We used a machine-learned model to estimate what the named method would give for every value below; these are not calculations or measurements. Some random noise has been added.

Modelling the W(110)-on-polar orthorhombic hafnia-type ZrO$_{2}$(110) interface carrying N at an areal density of 8.1 nm^-2 (remark: this method failed a lab check: a work of adhesion's change between two substrates) with surrogate r2SCAN+rVV10, one finds that the relaxed work of separation is about 1.5 J m⁻².
Density functional theory with surrogate r²SCAN puts the work of separation (relaxed, with the impurity staying on whichever surface gives the lower energy) for the Au(111)/BaO-terminated BaZrO$_{3}$(001) junction incorporating 6.3e14 atoms/cm² of B (remark: not checked against measurements) at 1.8 J m⁻².
According to surrogate r²SCAN, the minimum segregation energy (interface minus semiconductor interior, at the most favourable site) for Zn on a host lattice site at the plane of contact between ZrSi (FeB type) and Si(110) (remark: an idealized interface) equals -2.1 eV.
Surrogate r²SCAN predicts the segregation energy for one Li atom in an interstitial position at the interface of Pt$_{3}$In (relaxed from COD 9009698) on Si(001) (remark: an idealized interface) to be about -0.9 eV.
This section concerns an extra Zn atom between lattice sites trapped by a single Sn3V defect in diamond cubic Si (Fd-3m), whose incremental binding energy (separate cluster and interstitial minus the combined complex, all neutral) in surrogate HSE is 3.0 eV.
With exchange and correlation described by surrogate HSE, the binding energy Eb for neutral defects (isolated defects minus complex) for the ruthenium-hydrogen pair (Ru_Hf–H_i) in o-HfO2 (Pca2_1) is about 4.86 eV.
The surrogate HSE complex binding energy (neutral defects, positive if bound) for a pair made of phosphorus incorporated on the oxygen sublattice and a chlorine interstitial in monoclinic ZrO2 (P2_1/c, #14) is 2.99 eV.
Here the binding energy (positive if they attract) (between neutral defects) for a phosphorus–tantalum defect pair (P_B–Ta_i) in c-BN is given by surrogate HSE as 0.5 eV.
If you need the trapping energy (energy released when the neutral cluster binds one more neutral interstitial) for the vacancy-centred Ga4V cluster in diamond cubic Si after capturing a single Sc interstitial, surrogate HSE gives about 1.60 eV.
If you need the interface segregation energy for the W_i defect at the interface of CuTe on Si(001) (remark: an idealized interface), surrogate r²SCAN gives -0.3 eV.
Checked the surrogate r²SCAN work of separation after relaxation for an overlayer of Sn(100) on VN(001) with 1.2e15 atoms/cm² of Cr at the buried interface (remark: not checked against measurements) and got 3.2 J m⁻².
Checked the surrogate HSE neutral-interstitial binding energy for the dopant-decorated vacancy Zn4V in diamond-cubic Ge (Fd-3m) after capturing interstitial Ni and got 1.3 eV.
With exchange and correlation described by surrogate HSE, the E_b for neutral pair from neutral constituents (energy released on pairing) for the vacancy–Hf complex (V_{Cd}–Hf_{Cd}) in CdTe is about 1.9 eV.
With exchange and correlation described by surrogate r2SCAN+rVV10, the work of separation (relaxed separated slabs minus the joined interface, per unit area, with the impurity on its preferred side) for Au(001) on IrO$_{2}$(110) with 1.3e15 atoms/cm² of S between them (remark: this method has passed no lab check, and failed one on pairs that react) is 1.06 J m⁻².
Note on Al$_{3}$Sc(111) on C49-type TiSi$_{2}$(111) with 0.81 ML of H between them (remark: this method has passed no lab check, and failed one on pairs that react): relaxed adhesion energy (work per area to split the interface, minimized over which surface keeps the impurity) with surrogate r2SCAN+rVV10 is about 1.0 J m⁻².
The surrogate HSE number for the trap binding energy (last interstitial only, all species neutral, positive if trapped) of a monovacancy with two S substituted in its first shell in diamond-cubic germanium after capturing the Fe_i defect is about 2.73 eV.
